Estimates for ideal, clean interfaces

ML-r2SCAN+rVV10 run on Re(0001) on Si2N2O(010) (sinoite structure) (remark: this method failed its lab check) finished: work of separation = 2.57 J/m²
ML-r2SCAN+rVV10 run on NiAl(110) on a TiAl-terminated antiperovskite-structured Ti₃AlN(111) substrate (remark: this method has passed no lab check, and failed one on pairs that react) finished: work of separation = 3.74 J/m²
ML-r2SCAN+rVV10 run on Pt₃Sn(111) on a Ca-terminated orthorhombic perovskite-structured CaTiO₃(010) substrate (remark: this method failed a lab check: a work of adhesion's change between two substrates) finished: work of separation = 1.05 J/m²
ML-r2SCAN+rVV10 run on Ba(110) on a HfO₂(101) (tetragonal zirconia type) substrate (remark: this method failed a lab check: a work of adhesion's change between two substrates) finished: work of separation = 1.01 J/m²
ML-r2SCAN+rVV10 run on Pmmn RuB2(001) on P6/mmm NbB2(10-11) finished: work of separation = 3.2 J/m²
ML-r2SCAN+rVV10 run on UO₃(110) (Pm3̄m) on Ba₃MgNb₂O₉(101̄2) (P3̄m1) finished: work of separation = 1.94 J/m²
ML-r2SCAN+rVV10 run on YP(100) (Fm3̄m) on TaSi₂(0001) (P6₄22) finished: work of separation = 2.26 J/m²
ML-r2SCAN+rVV10 run on Mo₅Ge₃(110) (I4/mcm) on CuAlTe₂(110) (I4̄2d) (remark: this method failed a lab check: work of separation) finished: work of separation = 1.7 J/m²
ML-r2SCAN+rVV10 run on Fm-3m Li2S(111) on R-3m Bi2Se3(0001) finished: work of separation = 0.35 J/m²
ML-r2SCAN+rVV10 run on CoGa(110) (Pm3̄m) on YZn(110) (Pm3̄m) finished: work of separation = 2.91 J/m²
ML-r2SCAN+rVV10 run on NbAs₂(201̄) (C2/m) on Co₂MnGa(110) (Fm3̄m) finished: work of separation = 2.71 J/m²
ML-r2SCAN+rVV10 run on BaAl₂O₄(0001) (P6₃22) on GaSb(111)A (F4̄3m) finished: work of separation = 0.88 J/m²
ML-r2SCAN+rVV10 run on TaSi₂(101̄0) (P6₄22) on Nd(0001) (P6₃/mmc) finished: work of separation = 3.11 J/m²
ML-r2SCAN+rVV10 run on Nb(110) on a CrB-structured YSi(010) substrate (remark: this method has passed no lab check, and failed one on pairs that react) finished: work of separation = 2.35 J/m²
ML-r2SCAN+rVV10 run on Pm-3m YAg(110) on Cmce KO(111) (remark: this method failed a lab check: work of separation) finished: work of separation = 0.56 J/m²
ML-r2SCAN+rVV10 run on Ti₃AlC₂(0001) (P6₃/mmc) on FePt(001) (P4/mmm) finished: work of separation = 4.84 J/m²
ML-r2SCAN+rVV10 run on YbSi₂(101̄1) (P6/mmm) on YNiSb(110) (F4̄3m) (remark: this method failed a lab check: work of separation) finished: work of separation = 1.78 J/m²
ML-r2SCAN+rVV10 run on CuAl(001) (C2/m) on BaTiO₃(100) (P4mm) (remark: this method failed a lab check: work of separation) finished: work of separation = 2.37 J/m²
ML-r2SCAN+rVV10 run on NbIr₃(111) (Pm3̄m) on PtCoO₂(0001) (R3̄m) finished: work of separation = 6.46 J/m²
ML-r2SCAN+rVV10 run on P6/mmm FeSn(20-21) on I4/mcm Fe2B(001) finished: work of separation = 3.25 J/m²
ML-r2SCAN+rVV10 run on NbAs₂(201̄) (C2/m) on Hf₂N₂S(011̄1) (P3̄m1) (remark: this method failed a lab check: work of separation) finished: work of separation = 1.78 J/m²
ML-r2SCAN+rVV10 run on ZrB₂(101̄1) (P6/mmm) on Pt₃Ge(112) (I4/mcm) finished: work of separation = 4.09 J/m²
ML-r2SCAN+rVV10 run on Im-3m K(100) on Pnma ScAlO3(100) (remark: this method failed a lab check: work of separation) finished: work of separation = 0.66 J/m²
ML-r2SCAN+rVV10 run on YCo₅(101̄0) (P6/mmm) on Zr₂InN(0001) (P6₃/mmc) finished: work of separation = 4.68 J/m²
ML-r2SCAN+rVV10 run on P6/mmm NbB2(10-11) on Im-3m Ir3Ge7(110) finished: work of separation = 2.39 J/m²
ML-r2SCAN+rVV10 run on Ni₃B(011) (Pnma) on Ti₂O₃(011̄2) (R3̄c) finished: work of separation = 2.57 J/m²
ML-r2SCAN+rVV10 run on Pm-3m PrHg(100) on Pm-3m LaZn(110) finished: work of separation = 1.92 J/m²
ML-r2SCAN+rVV10 run on Y₂C(0001) (R3̄m) on MgB₇(001) (Imma) (remark: this method failed a lab check: work of separation) finished: work of separation = 2.79 J/m²
ML-r2SCAN+rVV10 run on Li(110) (Im3̄m) on LaNbO₄(010) (C2/c) (remark: this method failed a lab check: work of separation) finished: work of separation = 1.06 J/m²
ML-r2SCAN+rVV10 run on Nb₂B₃(010) (Cmcm) on MoO₂(100) (P4₂/mnm) finished: work of separation = 3.07 J/m²
ML-r2SCAN+rVV10 run on BiVO₄(010) (Pbcn) on AlN(101̄0) (P6₃mc) finished: work of separation = 2.04 J/m²
ML-r2SCAN+rVV10 run on Ge₂ON₂(100) (Cmc2₁) on CaZn₂P₂(101̄1) (P3̄m1) finished: work of separation = 1.59 J/m²